A fitted model's guesses for possibly hypothetical materials

Within ML-r2SCAN, melt-quenched amorphous Fe64Si12P24 (at.%) (remark: a learned potential made the glass) is found to have a density of 6.59 g/cm3.
Within ML-r2SCAN, melt-quenched amorphous Co48Fe40Ta12 (at.%) (remark: a learned potential made the glass) is found to have a density of 9.89 g/cm3.
amorphous P61Te39 was studied in ML-r2SCAN+rVV10 (remark: a learned potential made the glass), where its density equals 4.26 g/cm3.
amorphous As60Y32Ca8 oxynitride with 37% N was studied in ML-r2SCAN+rVV10 (remark: a learned potential made the glass), where its density equals 4.80 g/cm3.